Fm-3m ZrN(100) on Pm-3m KMgH3(100) by ML-r²SCAN+rVV10 with HSE06 band edges (remark: this method failed a lab check) → Schottky barrier to the conduction band 0.6 eV
AgCd2GaS4 in I-42m, (001) surface by ML-r²SCAN+rVV10 → γ_surf 0.7 J/m^2
Zr2NiSnO6 in P-6 by ML-r2SCAN (remark: without LO-TO splitting) → highest-frequency Γ mode without LO–TO splitting 702 cm-1
Na₂Sr₂AcYP₄ in No. 166 by ML-r2SCAN → predicted bandgap 0.8 eV
crystalline WVN₂/a-ZrO₂ stack by ML-r2SCAN (remark: a learned potential made the glass; this method failed a lab check) → WF_eff 3.7 eV
VN (vanadium nitride) in No. 194 by ML-r2SCAN → bulk resistivity at room temperature 23 μΩ cm
film of TiAlN₂(110) [rock salt (100)] on CdCN₂(11-20) by ML-r²SCAN+rVV10 with HSE06 band edges (remark: this method failed a lab check) → Schottky barrier to the conduction band 1.1 eV
BL IrPtTe₄ by ML-r²SCAN+rVV10 (remark: this method failed a lab check) → work of adhesion 0.69 J/m^2
monolayer antimonene/Ta(100) interface by ML-r²SCAN+rVV10 → unrelaxed interfacial cleavage energy 4.8 J/m^2
InGe₂BS₆ in No. 12, P dopant on a S site (PS) by ML-r²SCAN+rVV10 with HSE06 band edges (remark: further charges may be stable) → charge-state transition level (+1/0) referenced to the VBM 0.8 eV
Sc₂CoGaC in No. 123, (210) slab by ML-r2SCAN → vacuum work function 3.6 eV
monolayer SnSe on Pt(111) by ML-r²SCAN+rVV10 → unrelaxed interfacial cleavage energy 1.9 J/m^2
Rb3Al(BO3)2 in Pnma, (010) surface by ML-r2SCAN → ionization potential (IP) 3.8 eV
LaCuMg₂S₄ in No. 63, (001) slab, from the bulk band edges by ML-r²SCAN+rVV10 → ionization potential (IP) 5.1 eV
monolayer α-In2Se3 (tetrahedral In down) on CoSi2(110) by ML-r²SCAN+rVV10 with HSE06 band edges (remark: this method failed a lab check) → Schottky barrier to the conduction band 0.4 eV
AgZnYTe₃ in No. 122, (110) slab by ML-r²SCAN+rVV10 → ionization potential (IP) 5.5 eV
body-centered cubic tungsten, dilute solid solution of platinum by ML-r2SCAN → solution energy referenced to the solute's elemental chemical potential 0.9 eV
Y₁₁Nb₃O₂₄ in No. 1 by ML-r2SCAN → static relative permittivity 22
Ba₂ScInTe₅ in No. 36 by ML-r²SCAN+rVV10 (remark: without LO-TO splitting) → highest-frequency Γ mode without LO–TO splitting 234 cm-1
amorphous silicon strontium lanthanum oxide (Si₀.₆₉Sr₀.₁₈La₀.₁₃O₁.₇₅₅) by ML-r2SCAN (remark: a learned potential made the glass) → formation energy -3.1 eV per atom
Mn (manganese) in No. 194, dilute solid solution of phosphorus by ML-r2SCAN → solution energy referenced to the solute's elemental chemical potential -0.8 eV
Al₂SnTe in No. 122 by ML-r²SCAN+rVV10, quasi-harmonic to first order → average linear CTE at 300 K (r2SCAN) 6 ppm/°C
ordered CsBa₀.₂₅Ca₀.₇₅Br₃ in No. 229 by ML-HSE06 → predicted bandgap 5.6 eV
ordered Al₀.₈Ga₀.₂As in No. 147 by ML-r²SCAN+rVV10 → E_f -0.5 eV per atom